# Predictions of a model fitted to DFT for materials that may not exist (not first-principles results)

formula  symmetry  case  theory  remark  result
GeO2  P31m  Ge vacancy, in the growth that favours it most  ML-r²SCAN with HSE06 band edges  further charges may be stable  formation energy (E_F = E_g/2) 7.1 eV
CdSe  P6_3mc  yttrium substituting for cadmium (YCd), in the growth environment that most promotes this defect  ML-r²SCAN+rVV10 with HSE06 band edges  further charges may be stable  formation energy (E_F = E_g/2) 0.3 eV
Ti3BeCd2O9  Pbca  carbon substituting for oxygen (CO), in the growth environment that most promotes this defect  ML-r²SCAN with HSE06 band edges  further charges may be stable  formation energy (E_F = E_g/2) 3.3 eV
ZnBeS2  Pna2_1  nitrogen substituting for sulfur (NS)  an ML model of the study of a defect (r²SCAN+rVV10, against HSE06's band edges, with one trapped carrier's self-interaction removed)  further charges may be stable  energy of formation of the defect with the Fermi energy at the gap centre, in the growth limit that favours it 1.2 eV
ZnBeO2  I-42d  hydrogen interstitial (H_i)  an ML model of the study of a defect (r²SCAN, against HSE06's band edges)  further charges may be stable  energy of formation of the defect with the Fermi energy at the gap centre, in the growth limit that favours it 1.3 eV
Ag2TeO3  C2/m  tellurium vacancy (VTe), in the growth environment that most promotes this defect  ML-r²SCAN with HSE06 band edges  further charges may be stable  formation energy (E_F = E_g/2) 2.8 eV
KOH·H2O  Cmc2_1  chlorine substituting for oxygen (ClO), in the growth environment that most promotes this defect  ML-r²SCAN with HSE06 band edges  further charges may be stable  formation energy (E_F = E_g/2) 1.4 eV
Cu2MgSiTeSe3  Cm  arsenic substituting for silicon (AsSi), in the growth environment that most promotes this defect  ML-r²SCAN with HSE06 band edges  further charges may be stable  formation energy (E_F = E_g/2) 1.7 eV
WMoO6  Amm2  tantalum substituting for molybdenum (TaMo), in the growth environment that most promotes this defect  ML-r²SCAN with HSE06 band edges  further charges may be stable  formation energy (E_F = E_g/2) 1.6 eV
SnGe7Te8  R3m  interstitial Be  an ML model of the study of a defect (r²SCAN+rVV10, against HSE06's band edges)  further charges may be stable  energy of formation of the defect with the Fermi energy at the gap centre, in the growth limit that favours it 2.2 eV
HoZnPO  R-3m  fluorine interstitial (F_i)  an ML model of the study of a defect (r²SCAN, against HSE06's band edges)  further charges may be stable  energy of formation of the defect with the Fermi energy at the gap centre, in the growth limit that favours it 0.9 eV
HgCd3Se4  Pmn2_1  indium substituting for cadmium (InCd), in the growth environment that most promotes this defect  ML-r²SCAN+rVV10 with HSE06 band edges  further charges may be stable  formation energy (E_F = E_g/2) -0.3 eV